Rough figures, taken from calculations and perturbed at random

Crystal  Space group  System  Functional  Remark  Result
4H-SiC  -  As_{Si}–C_{i}  approximate hybrid DFT (HSE06)  -  Eb (As_{Si} (q = +1) + C_{i} (q = +1) -> (As_{Si}–C_{i}) (q = +2), isolated defects minus complex) -0.51 eV
wurtzite GaN  #186  B_{Ga}–N_{i}  approximate hybrid DFT (HSE06)  -  transition level ε(+/0) measured from the VBM 1.79 eV
corundum (Al2O3)  -  Si_{Al}–Va_{Al}  approximate hybrid DFT (HSE06)  Si_Al–v_Al(-4) may not be converged; Si_Al–v_Al can rearrange into a lower defect; v_Al can rearrange into a lower defect  Eb (Si_{Al} (q = -1) + Va_{Al} (q = -3) -> (Si_{Al}–Va_{Al}) (q = -4), isolated defects minus complex) -0.39 eV